Estimates for ideal, clean interfaces

- Ru(0001) (P63/mmc)/Li2Se(111) (Fm-3m) stack: estimated r2SCAN+rVV10 (remark: this method failed a lab check: work of separation) work of separation W_sep 1.05 J m-2
- Fm-3m Rh(111) on I-42d CaGeN2(110): estimated r2SCAN+rVV10 (remark: this method failed a lab check: work of separation) work of separation W_sep 2.22 J m-2